ML-r2SCAN+rVV10 gives Cs4SiGe3Sb3Se16 in C2/c a distance to the next valence band of 0.003 eV. ML-r2SCAN meta-GGA gives orthorhombic Ag1 F5 Pb1 in Immm a distance to the next valence band of 0.238 eV. ML-r2SCAN meta-GGA gives trigonal Al2 Er3 O9 Sc1 in P-3m1 a distance to the next valence band of 0.048 eV. ML-r2SCAN+rVV10 predicts that hexagonal Cl3 Lu1 in P6_3/mmc has a distance to the next valence band of 0.161 eV. ML-r2SCAN meta-GGA predicts that orthorhombic Ba1 Be2 Ge2 O7 in Amm2 has a distance to the next valence band of 0.007 eV. ML-r2SCAN+rVV10 gives tetragonal Ag2H9C13N4 in P-42_1c a distance to the next valence band of 0.001 eV. ML-r2SCAN meta-GGA predicts that cubic Ag1 Nb3 O8 in I-43m has a distance to the next valence band of 0.000 eV. ML-r2SCAN+rVV10 gives orthorhombic Be1 Po1 Se2 in Pmc2_1 a distance to the next valence band of 0.387 eV.